{"compound": "melt-quenched amorphous 47.1P2O5-52.9SiO2 (mol%)", "method": "ML-r2SCAN+rVV10", "remark": "a learned potential made the glass", "elastic modulus [GPa]": 56}
{"compound": "melt-quenched amorphous Hf53Sb47 (density 2.342 g/cm³)", "method": "ML-r2SCAN+rVV10", "remark": "a learned potential made the glass", "elastic modulus [GPa]": 84}
{"compound": "melt-quenched amorphous 85.4SiO2-10.4GeO2-4.2B2O3 (mol%)", "method": "ML-r2SCAN+rVV10", "remark": "a learned potential made the glass", "elastic modulus [GPa]": 60}
{"compound": "a-Fe46Si27Zr23Co4", "method": "ML-r²SCAN", "remark": "a learned potential made the glass; the modulus is about 15% above a fully relaxed glass's", "elastic modulus [GPa]": 140}